At the ML-DD-r²SCANH with spin-orbit coupling level, Pb3TiO5 in P21 shows a predicted VBM–CBM gap of 3.95 eV.

At the ML-HSE06 level, Pb2FeTaO6 in R3 shows a predicted VBM–CBM gap of 3.23 eV.

At the ML-HSE06+D3 level, MgIrSe2S in Pnma shows a predicted VBM–CBM gap of 0.78 eV.

According to ML-HSE06+D3, LiAgSiS3 in P21/c has a predicted VBM–CBM gap of 3.55 eV.